Formula; Space group; Case; Functional; Remark; Result
Cu2HfS3; C2/m; -; ML-r2SCAN+SOC; -; valence spin splitting 0.0 meV
Ti2VO5; C2; -; ML-r2SCAN+U; -; gap slope with pressure -12 meV/GPa
LaZrNiPt; F-43m; -; ML-r2SCAN; -; log moment slope with log volume 4.8
Ca5GaP6; C2/m; -; ML-r2SCAN+rVV10; -; resistivity times mean free path along best axis 20 ×10⁻¹⁶ Ω m²
Li7Co2Ni5Au7; P4/n; -; ML-r2SCAN+rVV10; -; reflectance (650 nm) 65 %
YCr4Co2Ge2W3; P42/mmc; -; ML-r2SCAN; -; daylight through a 10 nm film 16 %
W(110)–ZnO(10−10) interface; -; -; ML-r2SCAN+rVV10; -; spacing 1.9 Å
La2Au3; C2/m; -; ML-r2SCAN; -; reflectance (550 nm) 52 %
AgBiTe; P2_13; -; ML-r2SCAN; -; mean interband ε2 from 800 to 2500 nm 47
Sr4Sn3GeN8; R-3m; -; ML-r2SCAN; -; widest phonon gap 1 cm-1
Sc3Fe2Si4; Pmna; -; ML-r2SCAN; -; highest plasma frequency 1.9 eV
Pb(111)–MoN-terminated MoN(11−20) interface; -; -; ML-r2SCAN+rVV10; this method failed a lab check; work of adhesion (at most twice the metal's surface energy) 0.9 J/m²
BaLa4Te5; C2/m; -; ML-r2SCAN+rVV10; -; cohesive energy with spin-orbit coupling 4.9 eV/atom
C22H30GeMn4O14S2; P-1; -; ML-r2SCAN+rVV10; -; distance to the next conduction band of its spin 0.1 eV
manganese thiogallate; I-42m; at a temperature of 300 K; ML-r2SCAN+rVV10; -; isochoric heat capacity 1.7 MJ/(m³ K)
Sc3Au4Ge2; P-62m; -; ML-r2SCAN; -; interband ε2 (2 eV) 19
Sb2MoMn2; Cm; -; ML-r2SCAN+rVV10; -; lead of parallel spins over the best other order -41 meV per magnetic atom
MgGeAsP; I2_12_12_1; -; ML-HSE06; -; predicted band gap with spin-orbit coupling 1.9 eV
La2CeN3; C2/c; -; ML-r2SCAN; -; magnetisation 0.07 T
ScCoAl; P-62m; -; ML-r2SCAN; -; rms Fermi velocity 2.4 ×10⁵ m/s
CaBe2(PO4)2; R3; -; ML-HSE06; -; predicted least direct gap 8.0 eV
magnesium peroxide; P-6m2; -; ML-r2SCAN shifted to the HSE06 gap; -; efficiency of an ideal solar cell 0.5 μm thick by direct absorption 0 %
film of AlGaAs2(100) [zincblende (110)] on hexagonal CuI(10-10); -; -; ML-r2SCAN+rVV10 with HSE06 band edges; -; conduction offset (film less substrate) -0.7 eV
Al(001) on CeO2(111) (fluorite structure); -; -; ML-r2SCAN+rVV10; -; spacing 1.4 Å